ML estimates (not first-principles results).

Ba6Ca9Cd5O45 (Cc); ML-r2SCAN+U; bulk modulus K 76 GPa